Estimates for ideal, clean interfaces

compound & method & remark & result \\
\hline
hexagonal close-packed Os(10-10)/B1 LaBi(100) & surrogate r²SCAN+rVV10 & - & ideal work of separation (W_sep) 2.55 J m⁻² \\
B-terminated rhombohedral MoB2-type MoB2(0001) covered by Os(0001) & surrogate r²SCAN+rVV10 & this method has passed no lab check, and failed one on pairs that react & separation work 4.18 J m⁻² \\